Within ML-r²SCAN, tetragonal Ca2Ni3CuAs4 (P-4m2) is found to have an ε_2^inter(3 eV) of 8.7.

Within ML-r²SCAN, trigonal ordered TiNiPdIn0.5Ga0.5 (P-3) is found to have an ε_2^inter(3 eV) of 18.4.

cubic Ba2RhPtLi6 (Fm-3m) was studied in ML-r²SCAN, where its ε_2^inter(3 eV) equals 8.3.

Within ML-r²SCAN, orthorhombic ZnInGa5 (Pmmm) is found to have an ε_2^inter(3 eV) of 7.26.

Within ML-r²SCAN, tetragonal La3Ca (P4/mmm) is found to have an ε_2^inter(3 eV) of 6.63.

Within ML-r²SCAN, tetragonal SrCu6Si4 (P4/mmm) is found to have an ε_2^inter(3 eV) of 10.8.

Within ML-r²SCAN, cubic YMgCuAu (F-43m) is found to have an ε_2^inter(3 eV) of 7.45.

tetragonal La2Au4AgSn3 (P-4m2) was studied in ML-r²SCAN, where its ε_2^inter(3 eV) equals 11.0.

SrCa2Mg2 (P4/mbm) was studied in ML-r²SCAN, where its ε_2^inter(3 eV) equals 2.37.

LiPt2Ge2 (I4/mmm) was studied in ML-r²SCAN, where its ε_2^inter(3 eV) equals 10.0.

Ta10W (C2/m) was studied in ML-r²SCAN, where its ε_2^inter(3 eV) equals 16.0.

ZrTa5InCuW (P3m1) was studied in ML-r²SCAN, where its ε_2^inter(3 eV) equals 17.2.